Calculated results with some random noise added

beta-Si3N4, magnesium on the silicon site next to magnesium on the silicon site | approximate DFT-HSE06 | binding energy of the complex for Mg_Si′ + Mg_Si′ -> (Mg_Si-Mg_Si)′′ (positive means attraction): -0.22 eV
4H-SiC, germanium on the silicon site next to titanium on the silicon site | approximate DFT-HSE06 | binding energy of the complex for Ge_Si^{×} + Ti_Si^{×} -> (Ge_Si-Ti_Si)^{×} (positive means attraction): 0.22 eV
wurtzite GaN (P63mc), B on Ga's site next to interstitial N | approximate DFT-HSE06 | transition level ε(+2/+3) measured from the VBM: 0.28 eV
ordered Hf0.5Zr0.5O2 (Pc), silicon on the hafnium site next to tantalum on the hafnium site, atomically ordered alloy | approximate DFT-HSE06 | binding energy of the complex for neutral defects (positive means attraction): 0.21 eV
HfSiO4 (I41/amd), F on O's site next to a vacancy of Si | approximate DFT-HSE06 (remark: F_O–v_Si(+1) can rearrange into a lower defect; the host may rearrange around F_O–v_Si(+1); F_O–v_Si can rearrange into a lower defect; v_Si(0) can rearrange into a lower defect; v_Si can rearrange into a lower defect) | binding energy of the complex for F_O^{•} + V_Si^{×} -> (F_O-V_Si)^{•} (positive means attraction): 2.2 eV
ZnS (F-43m), gallium diffusing interstitially, zinc-blende, q = +3 | approximate DFT-HSE06 | Em (3D): 2.22 eV
CaF2 (Fm-3m), oxygen diffusing interstitially, fluorite-type, q = 0 | approximate DFT-HSE06 | Em (3D): 0.69 eV
InGaZnO4 (P2/m), N on O's site next to Si on Ga's site, an ordered alloy | approximate DFT-HSE06 | binding energy of the complex for N_O′ + Si_Ga^{•} -> (N_O-Si_Ga)^{×} (positive means attraction): 0.86 eV
YF3 (Pnma), aluminum diffusing interstitially, orthorhombic, q = +1 | approximate DFT-r2SCAN | migration energy barrier along the [0 1 0] direction: 0.8 eV
GaAs (F-43m), bromine diffusing interstitially, zinc-blende, q = +1 | approximate DFT-HSE06 | Em (3D): 1.12 eV
diamond-cubic Ge (Fd-3m), antimony at a substitutional site next to a vacancy | approximate DFT-HSE06 | transition level ε(−1/0) measured from the VBM: 0.04 eV
monoclinic ZrO2 (P21/c), aluminum on the zirconium site next to calcium on the zirconium site | approximate DFT-HSE06 | binding energy of the complex for EF at the CBM (positive means attraction): 0.36 eV